Estimates, from a fitted model

# ML-estimated lattice parameter [ångströms]; ML-estimated volume per atom V₀ [Å³]; ML-estimated formation enthalpy [eV per atom]; ML-estimated bulk modulus K [GPa]; ML-estimated hardness [HV]
Zn0.58Ni0.44Pt0.9506Co0.0294 (P4/mmm, no. 123), 3.39, 13.72, -0.37, 207, 394
IrTiF6 (Fm-3m, no. 225), 6.8, 14.91, -2.58, 39.4, 383
Mg2InRu2 (P4/mbm, no. 127), 6.19, 17.06, -0.14, 107, 429
CaFe4O8 (I4/mmm, no. 139), 6.22, 11.46, -1.86, 136, 692
CeCr11Ti (I4/mmm), 8.5, 13.77, 0.03, 157, 784
Cs2Ti0.05Sn0.95Br6 (Fm-3m, no. 225), 11.4, 35.6, -1.49, 10.7, 75
Ba2NbTlO6 (Fm-3m, no. 225), 8.0, 14.87, -2.67, 136, 645
ZrNiF6 (Fm-3m, no. 225), 7.0, 15.35, -3.32, 45.5, 334